README: all listed values are machine-learned estimates of what the stated method would give and should not be cited as calculations or measurements. Some random noise has been added.

For Zr on Ge's site next to interstitial H in zinc-blende SiGe (F-43m, an ordered alloy), the ML-predicted HSE06 binding energy of the complex for neutral defects (isolated defects minus complex) is 1.9 eV.
Note that the ML-predicted HSE06 total binding energy for the vacancy-dopant cluster MgBi2V in Si-I (remark: all defects neutral) is 5.7 eV.
The ML-predicted HSE06 binding energy (neutral pair from neutral constituents, positive if bound) for the (Ta_i–Zr_i) defect complex in diamond-cubic Ge (Fd-3m) is 1.5 eV.
The predicted interfacial segregation energy (energy at the preferred interface site, taking the semiconductor interior as zero) for Ru at an interstitial site at the Si(001) face beneath a layer of ScRh (relaxed from COD 2310892) (remark: an idealized interface), using ML-predicted r²SCAN, is -1.84 eV.
Note on the MoSi₂ (MoSi2 type)/Ge(110) interface with substitutional Sn on the Ge site (remark: an idealized interface): interface segregation energy (lowest-energy interface site minus semiconductor bulk site) with ML-predicted r²SCAN is -0.6 eV.
For N on Ge's site next to O on Ge's site in zinc-blende SiGe (F-43m, an ordered alloy), the ML-predicted HSE06 complex binding energy (neutral pair from neutral constituents, energy cost of separating the pair) is 0.63 eV.
If you need the complex binding energy for neutral pair from neutral constituents (energy released on pairing) for Zn on a lattice site complexed with the W interstitial in Ge, ML-predicted HSE06 gives about 1.9 eV.
Density functional theory with ML-predicted HSE06 puts the interstitial-to-cluster binding energy for a single Al interstitial added to a single Si2V defect in diamond-cubic Ge (remark: all defects neutral) at 5.67 eV.
[ML-predicted HSE06] The pair binding energy for neutral defects (positive = bound) for $\mathrm{Mg_{Si}}$-$\mathrm{V_{Si}}$ in hafnon (hafnium(IV) silicate) is 1.6 eV.
ML-predicted r2SCAN+rVV10 | the Pt(111)/Al₂O₃(0001) (corundum type) junction incorporating H at a dose of 7.7e14 cm^-2 (remark: this method failed a lab check: a work of adhesion's change between two substrates) | relaxed work of separation (impurity left on the energetically preferred surface) | 1.6 J m-2
ML-predicted HSE06 predicts the total cluster binding energy for a vacant site bordered by one P and two Se in substitutional positions in diamond-cubic Ge (remark: all defects neutral) to be 5.83 eV.
Property: binding energy (positive if bound) for neutral defects; system: Fe on Ga's site next to Ta on Ga's site in zinc-blende GaAs (F-43m); ML-predicted HSE06 value: 0.6 eV.
With exchange and correlation described by ML-predicted HSE06, the vacancy-dopant cluster binding energy (amount by which the neutral cluster lies below all its isolated neutral parts) for the Bi2SnV complex in diamond cubic elemental silicon is about 4.2 eV.
For the binding energy for neutral pair from neutral constituents (> 0 is attractive) of the (Oᵢ–Si_O) defect complex in rutile germanium dioxide, ML-predicted HSE06 yields 5.9 eV.
For the relaxed work of separation (cost per unit area of detaching the film, with the impurity on the more favourable face) for the In(101)/β-YF3-type YF₃(111) stack with Mn at a dose of 5.0e14 cm^-2 between the layers (remark: not checked against measurements), the ML-predicted r²SCAN value is 0.3 J m-2.
Question: For Rh(111) deposited over N impurities at 6.7e14 cm⁻² on rutile-type IrO₂(110) (remark: not checked against measurements), what is the relaxed film-substrate work of separation in ML-predicted r²SCAN? Answer: about 1.15 J m-2.
The relaxed work of adhesion for TiN(001)/sinoite-type Si₂N₂O(110) with 7.9e14 C atoms per square centimetre between film and substrate (remark: this method failed its lab check), according to ML-predicted r2SCAN+rVV10, is about 1.48 J m-2.
